Q: What does ML-DFT (r2SCAN) give for HfNiPdSn (F-43m)?
A: The plasma frequency is 4.0 eV.

Q: What does ML-r²SCAN with HSE06 band edges give for a native tungsten interstitial in Ca3WO6 (R-3, rhombohedral) (defect formation energy minimized over growth conditions) (remark: further charges may be stable)?
A: The formation energy with Fermi level in mid gap is 1.4 eV.

Q: What does ML-HSE06, on the structure from r²SCAN give for NdAlO3 (I4/mcm, tetragonal)?
A: The electronic permittivity in HSE06 is 4.1.

Q: What does ML-DFT (r2SCAN) give for TaV on amorphous ZrO2 (remark: a learned potential made the glass; this method failed a lab check)?
A: The effective work function is 3.9 eV.